Compound & Space group & Functional & Result \\
\hline
SrBiZrNbO$_7$ & P4$_1$, tetragonal & ML-r2SCANh & electronic permittivity 4.8 \\
In$_3$GaTi$_2$O$_{10}$ & P2$_1$, monoclinic & ML-r2SCAN+U and HSE06 & electronic permittivity 4.6 \\
Cu$_2$GeSe$_2$S & Cmc2$_1$, orthorhombic & ML-DFT-r2SCAN & electronic permittivity by r2SCAN 13 \\
B$_3$AsS$_3$ & R3c, rhombohedral & ML-DFT-r2SCAN & electronic permittivity 7.2 \\
NaO$_3$ (sodium ozonide) & C222, orthorhombic & ML-DFT-HSE06 & electronic permittivity 2.3 \\
KPrMo$_2$O$_8$ & I$\bar{4}$, tetragonal & ML-DFT-r2SCAN & electronic permittivity 3.8 \\
SrSb$_2$O$_6$ (strontium metaantimonate) & P6$_3$/mcm, hexagonal & ML-DFT-HSE06 & electronic permittivity 3.1 \\
Sr$_{10}$NbCrPdO$_{14}$ & P321, trigonal & ML-DFT-HSE06 & electronic permittivity 4.0 \\
AlOSe & P2$_1$/c, monoclinic & ML-r2SCAN+U and HSE06 & electronic permittivity 5.5 \\
ordered SnSe$_{0.25}$S$_{0.75}$ & Pm, monoclinic & ML-r2SCAN and r2SCAN+rVV10 & electronic permittivity 13 \\
Ba$_3$Cr$_4$O$_9$ & Cc, monoclinic & ML-DFT-r2SCAN & electronic permittivity 5.0 \\
PdSO & Pna2$_1$, orthorhombic & ML-DFT-HSE06 & electronic permittivity 8 \\
Sr$_3$TeO$_6$ (strontium orthotellurate) & R$\bar{3}$, rhombohedral & ML-r2SCANh & electronic permittivity 3.1 \\
BeGaSiO$_4$(OH) & P2$_1$/c, monoclinic & ML-DFT-HSE06 & electronic permittivity 2.9 \\
K$_3$Na(SeS)(CO$_3$) & P3m1, trigonal & ML-r2SCAN and HSE06 & electronic permittivity 2.6 \\
Ba$_2$Pr$_2$O$_2$S$_3$ & C2/m, monoclinic & ML-DFT-HSE06 & electronic permittivity 4.6 \\
K$_2$LaGdO$_4$ & R$\bar{3}$m, rhombohedral & ML-DFT-HSE06 & electronic permittivity 3.4 \\
Lu$_2$TeS$_2$ & Immm, orthorhombic & ML-DFT-HSE06 & electronic permittivity 6.1 \\
Zn$_6$As$_2$P$_4$S$_3$ & P2$_1$/m, monoclinic & ML-r2SCANh & electronic permittivity 7.8 \\
MnO₆Sr₂W & P2₁/c & ML-r2SCAN+U and HSE06 & electronic permittivity 4.3 \\
Bi$_4$CdO$_8$ & P$\bar{1}$, triclinic & ML-DFT-r2SCAN & electronic permittivity by r2SCAN 6.3 \\
LiSrP & P6$_3$/mmc, hexagonal & ML-r2SCAN and r2SCAN+rVV10 & electronic permittivity 7.0 \\
Mg$_3$TeS$_2$ & Cc, monoclinic & ML-DFT-HSE06 & electronic permittivity 4.3 \\
AgMn$_2$GaSe$_4$ & Pnma, orthorhombic & ML-r2SCAN+rVV10 and HSE06 & electronic permittivity 6.2 \\